compound, theory, remark, EWF [eV]
"Al₂O₃ covered by SnTi, with 7 interfacial O atoms per nm²", ML-DFT (r2SCAN), a learned potential made the glass; this method failed a lab check, 4.51
HfO₂ covered by AlMg, ML-DFT (r2SCAN), a learned potential made the glass; this method failed a lab check, 3.31
SiO₂ covered by SbNi, ML-DFT (r2SCAN), a learned potential made the glass; this method failed a lab check, 4.55
ZrO₂ covered by Mo₃Ru, ML-DFT (r2SCAN), a learned potential made the glass; this method failed a lab check, 4.09
VTi on amorphous ZrO2, ML-DFT (r2SCAN), a learned potential made the glass; this method failed a lab check, 3.81
"Al₂O₃ covered by BiBa, with 4.5 interfacial O atoms per nm²", ML-DFT (r2SCAN), a learned potential made the glass; this method failed a lab check, 3.94
crystalline Hf3Ni on amorphous ZrO2, ML-DFT (r2SCAN), a learned potential made the glass; this method failed a lab check, 3.60
largely disordered Ag3Tc on amorphous ZrO2, ML-DFT (r2SCAN), a learned potential made the glass; this method failed a lab check, 4.10
"ZrO₂ covered by crystalline Rh, with 2 interfacial O atoms per nm²", ML-DFT (r2SCAN), a learned potential made the glass; this method failed a lab check, 5.13
Ti3Mn on amorphous ZrO2, ML-DFT (r2SCAN), a learned potential made the glass; this method failed a lab check, 3.74
SiO₂ covered by La₃Ir, ML-DFT (r2SCAN), a learned potential made the glass; this method failed a lab check, 3.02
Al₂O₃ covered by Ru₃Bi, ML-DFT (r2SCAN), a learned potential made the glass; this method failed a lab check, 4.30
AgPt on amorphous HfO2, ML-DFT (r2SCAN), a learned potential made the glass; this method failed a lab check, 4.41
"ZrO₂ covered by largely disordered MgGa, with 7 interfacial O atoms per nm²", ML-DFT (r2SCAN), a learned potential made the glass; this method failed a lab check, 3.69
Al₂O₃ covered by crystalline Cr₃Re, ML-DFT (r2SCAN), a learned potential made the glass; this method failed a lab check, 4.37
"Al₂O₃ covered by Ti₃Au, with 7 interfacial O atoms per nm²", ML-DFT (r2SCAN), a learned potential made the glass; this method failed a lab check, 3.85
TcSi on amorphous HfO2, ML-DFT (r2SCAN), a learned potential made the glass; this method failed a lab check, 4.09
"Al₂O₃ covered by crystalline HfTiC₂, with 7 interfacial O atoms per nm²", ML-DFT (r2SCAN), a learned potential made the glass; this method failed a lab check, 4.19
HfO₂ covered by crystalline Nb₃Ta, ML-DFT (r2SCAN), a learned potential made the glass; this method failed a lab check, 3.76
Y3Cd on amorphous Al2O3, ML-DFT (r2SCAN), a learned potential made the glass; this method failed a lab check, 3.42
ZrO₂ covered by BiSb, ML-DFT (r2SCAN), a learned potential made the glass; this method failed a lab check, 4.38
Al₂O₃ covered by Hf₃Cr, ML-DFT (r2SCAN), a learned potential made the glass; this method failed a lab check, 3.61
HfSiO₄ covered by crystalline TaC, ML-DFT (r2SCAN), a learned potential made the glass; this method failed a lab check, 4.24
ZrO₂ covered by crystalline CoTaC₂, ML-DFT (r2SCAN), a learned potential made the glass; this method failed a lab check, 4.35
Ba3Tl on amorphous HfO2, ML-DFT (r2SCAN), a learned potential made the glass; this method failed a lab check, 3.23
"HfO₂ covered by Au₃Ag, with 2 interfacial O atoms per nm²", ML-DFT (r2SCAN), a learned potential made the glass; this method failed a lab check, 5.54
crystalline V3Al on amorphous Al2O3, ML-DFT (r2SCAN), a learned potential made the glass; this method failed a lab check, 3.86
crystalline Ag3Fe on amorphous HfO2 with 2 O/nm² between them, ML-DFT (r2SCAN), a learned potential made the glass; this method failed a lab check, 4.88
"Al₂O₃ covered by AuSr, with 2 interfacial O atoms per nm²", ML-DFT (r2SCAN), a learned potential made the glass; this method failed a lab check, 3.41
HfO₂ covered by Mo₃Pt, ML-DFT (r2SCAN), a learned potential made the glass; this method failed a lab check, 4.03
Al₂O₃ covered by Ti₃Mg, ML-DFT (r2SCAN), a learned potential made the glass; this method failed a lab check, 3.48
W3Mo on amorphous SiO2, ML-DFT (r2SCAN), a learned potential made the glass; this method failed a lab check, 4.10